Surrogate-model predictions for real and hypothetical materials (not simulated directly)

ML-r²SCAN run on YLuCa2O6 [P2_1/c] finished: isochoric specific heat at 298 K = 0.468 J/(g K)
ML-r2SCAN+U run on SrMgSiO4 [Pbca] finished: isochoric specific heat at 298 K = 0.603 J/(g K)
ML-r²SCAN run on DySeO3Cl [Pnma] finished: isochoric specific heat at 298 K = 0.369 J/(g K)
ML-r2SCAN+rVV10 run on C9H6O2 [P-1] finished: isochoric specific heat at 298 K = 1.04 J/(g K)
ML-r²SCAN run on Au6Ge5S9 [P-3c1] finished: isochoric specific heat at 298 K = 0.247 J/(g K)
ML-r²SCAN run on GaInTi8N6 [P-62m] finished: isochoric specific heat at 298 K = 0.469 J/(g K)
ML-r2SCAN+U run on BaGe7MnHf7O24 [R3m] finished: isochoric specific heat at 298 K = 0.336 J/(g K)
ML-r2SCAN+U run on CaBiF5 [C2/c] finished: isochoric specific heat at 298 K = 0.460 J/(g K)